| compound | space group | case | method | remark | result |
|---|---|---|---|---|---|
| AgLiSb2 | Pc | (210) face | ML-DFT (r2SCAN) | - | work function φ 4.37 eV |
| β-(Al0.25Ga0.75)2O3/β-Al1.25In0.5Ga0.25O3 interface grown on β-Al0.5In0.25Ga1.25O3(−201) | - | - | an ML model of a dielectric-dependent hybrid + SOC | this method failed a lab check | band offset VBM(β-Al0.5Ga1.5O3) − VBM(β-Al1.25In0.5Ga0.25O3) -0.07 eV |